{"compound": "Cu4IrAl3", "space_group": "R-3m", "method": "ML-r²SCAN", "interband ε2 (1.25 eV)": 22}
{"compound": "ordered Hg0.5Cd0.5Se", "space_group": "R3m, No. 160", "method": "ML-r2SCAN+rVV10", "states at Fermi level [per eV per atom]": 0.010}